According to ML-DFT-r2SCAN, C8H9N5O2S (P-1) has a r2SCAN gap without the coupling of 3.5 eV.
At the ML-DFT-r2SCAN level, Ag3TlS3 (R3c) shows a r2SCAN gap without the coupling of 0.5 eV.
At the ML-DFT-r2SCAN level, Na7NpTa6O22 (Pmma) shows a r2SCAN gap without the coupling of 0.9 eV.
At the ML-DFT-r2SCAN level, Pr3YN4 (Pm-3m) (remark: 4f levels left out) shows a r2SCAN gap without the coupling of 0.2 eV.
At the ML-DFT-r2SCAN level, Ra2Ho2S3O10 (Cm) (remark: 4f levels left out) shows a r2SCAN gap without the coupling of 3.9 eV.
According to ML-DFT-r2SCAN, NaGa4I5 (I4/m) has a r2SCAN gap without the coupling of 1.9 eV.
At the ML-DFT-r2SCAN level, Ni8H10N4O5 (P3m1) shows a r2SCAN gap without the coupling of 0.7 eV.
According to ML-DFT-r2SCAN, Cs2LiAsO4 (Fddd) has a r2SCAN gap without the coupling of 4.8 eV.
At the ML-DFT-r2SCAN level, La2GdSbO7 (Imma) shows a r2SCAN gap without the coupling of 3.4 eV.
According to ML-DFT-r2SCAN, Sr4SiP4 (P42/nmc) has a r2SCAN gap without the coupling of 0.8 eV.
According to ML-DFT-r2SCAN, MgPoO3 (Pnma) has a r2SCAN gap without the coupling of 3.4 eV.
According to ML-DFT-r2SCAN, Sr2CaTi6Zn3N12 (P-43n) has a r2SCAN gap without the coupling of 1.7 eV.
According to ML-DFT-r2SCAN, CaPt(AsO4)2 (C2/m) has a r2SCAN gap without the coupling of 2.0 eV.
At the ML-DFT-r2SCAN level, ZnSnPbS4 (P-31m) shows a r2SCAN gap without the coupling of 0.8 eV.
At the ML-DFT-r2SCAN level, BaZnTeSe5 (C2/c) shows a r2SCAN gap without the coupling of 0.5 eV.
At the ML-DFT-r2SCAN level, Ca4Bi2S (I41/acd) shows a r2SCAN gap without the coupling of 1.0 eV.
According to ML-DFT-r2SCAN, ordered KCs0.5Li0.5S (Ibam) has a r2SCAN gap without the coupling of 3.1 eV.
At the ML-DFT-r2SCAN level, K2NaAgSe2 (Pmna) shows a r2SCAN gap without the coupling of 2.0 eV.
At the ML-DFT-r2SCAN level, Rb2CaCl4 (P4/mmm) shows a r2SCAN gap without the coupling of 5.7 eV.
At the ML-DFT-r2SCAN level, C8H24Cl2N2O (P-6) shows a r2SCAN gap without the coupling of 6.0 eV.
According to ML-DFT-r2SCAN, Rb3In(BrO3)6 (P-1) has a r2SCAN gap without the coupling of 4.2 eV.
At the ML-DFT-r2SCAN level, SbBr5Cl6 (P-1) shows a r2SCAN gap without the coupling of 1.6 eV.
According to ML-DFT-r2SCAN, Ag2HgSBr2 (Cmc21) has a r2SCAN gap without the coupling of 1.6 eV.
At the ML-DFT-r2SCAN level, C2H8B2F6NaNO (Cmcm) shows a r2SCAN gap without the coupling of 7.6 eV.